compound; space group; method; solar absorptance at zero transmittance [%]
Mg₅Mn₄Ga₄; I4/m, #87; ML-r²SCAN; 33.9